Estimated by a model fitted to DFT

With ML-r2SCAN+rVV10, we obtain for CuMnAs(100) on NbGa3(001) a W_sep of 2.6 J/m^2.
Calculations on a Cu3Au(111)/calcite-type CaCO3(10−14) stack with ML-r2SCAN+rVV10 (remark: this method failed a lab check: a work of adhesion's change between two substrates) yield a W_sep of 0.6 J/m^2.
With ML-r2SCAN+rVV10, we obtain for Ir(110) on LuPd(110) a W_sep of 4.7 J/m^2.
Calculations on P21/m HfS3(001) on F-43m HoNiSb(110) with ML-r2SCAN+rVV10 yield a W_sep of 1.2 J/m^2.
Calculations on an In(101)/CrB-type YSi(111) stack with ML-r2SCAN+rVV10 (remark: this method has passed no lab check, and failed one on pairs that react) yield a W_sep of 1.3 J/m^2.
With ML-r2SCAN+rVV10, we obtain for Co2FeAl(110) on SrNb4O6(001) a W_sep of 1.6 J/m^2.
Calculations on MgAu(110) on ScF3(110) with ML-r2SCAN+rVV10 (remark: this method failed a lab check: work of separation) yield a W_sep of 0.7 J/m^2.
With ML-r2SCAN+rVV10, we obtain for Ra(110) on ZrSi2(010) a W_sep of 1.9 J/m^2.
With ML-r2SCAN+rVV10, we obtain for Fd-3m NdMg2(111) on F-43m GaN(111)A (remark: this method failed a lab check: work of separation) a W_sep of 3.4 J/m^2.
Calculations on F-43m TmNiSb(110) on Ama2 Sr2SnS4(100) with ML-r2SCAN+rVV10 yield a W_sep of 1.1 J/m^2.
With ML-r2SCAN+rVV10, we obtain for Nb2Se(100) on hexagonal Co(0001) a W_sep of 2.9 J/m^2.
With ML-r2SCAN+rVV10, we obtain for AlB2(10-11) on Rh2O3(001) (remark: this method failed a lab check: work of separation) a W_sep of 3.6 J/m^2.
Calculations on cubic BN(110) on ferroelectric orthorhombic ZrO2(110) with ML-r2SCAN+rVV10 yield a W_sep of 2.5 J/m^2.
With ML-r2SCAN+rVV10, we obtain for a La(111)/C40-type VSi2(0001) stack (remark: this method has passed no lab check, and failed one on pairs that react) a W_sep of 2.8 J/m^2.
With ML-r2SCAN+rVV10, we obtain for TaRu(110) on Sr2Ru3O10(10-1) a W_sep of 5.2 J/m^2.
Calculations on Cmcm NiB(111) on Pm-3m TbMg(110) with ML-r2SCAN+rVV10 yield a W_sep of 3 J/m^2.